Machine-learning estimates for possibly hypothetical materials (not calculations).

With ML-DFT (r2SCAN), we obtain for the (221) surface plane of cubic Pd$_{3}$Ti (space group Pm$\bar{3}$m) a surface energy of 1.93 J/m2.